Estimated by a model fitted to DFT

Crystal	Method	Remark	Interfacial work of separation [J m⁻²]
hexagonal InN (10$\bar{1}$0)/trigonal SrMg$_{2}$Sb$_{2}$ (10$\bar{1}$1) interface	ML-predicted r2SCAN+rVV10	-	1.15
cubic YPtSb (100)/tetragonal OsAl$_{2}$ (101) interface	ML-predicted r2SCAN+rVV10	-	2.79
cubic Al (100)/rhombohedral NaYS$_{2}$ (10$\bar{1}$4) interface	ML-predicted r2SCAN+rVV10	this method failed a lab check: work of separation	0.61
Sr (001)/InTaO$_{4}$ ($\bar{1}$11)	ML-predicted r2SCAN+rVV10	this method failed a lab check: a work of adhesion's change between two substrates	2.42
cubic Ac (100)/cubic LaMg$_{2}$ (100) interface	ML-predicted r2SCAN+rVV10	-	1.51
hexagonal Pr (0001)/tetragonal CuAlS$_{2}$ (110) interface	ML-predicted r2SCAN+rVV10	this method failed a lab check: work of separation	1.82
hexagonal NbB$_{2}$ (10$\bar{1}$1)/tetragonal WSi$_{2}$ (101) interface	ML-predicted r2SCAN+rVV10	-	3.74
cubic SrTl (100)/rhombohedral ZrCl$_{2}$ (0001) interface	ML-predicted r2SCAN+rVV10	this method failed a lab check: work of separation	0.54
orthorhombic AgCd$_{2}$GaS$_{4}$ (100)/cubic Mg$_{3}$NF$_{3}$ (100) interface	ML-predicted r2SCAN+rVV10	-	0.62
P-31m CdAs2O6(10-10) on I4/mmm Sr4As2O(001)	ML-predicted r2SCAN+rVV10	-	1.53
tetragonal TaO$_{2}$ (110)/tetragonal Nb$_{5}$Si$_{3}$ (110) interface	ML-predicted r2SCAN+rVV10	-	2.37
cubic PdAs$_{2}$ (110)/rhombohedral CuInO$_{2}$ (11$\bar{2}$0) interface	ML-predicted r2SCAN+rVV10	this method failed a lab check: work of separation	1.15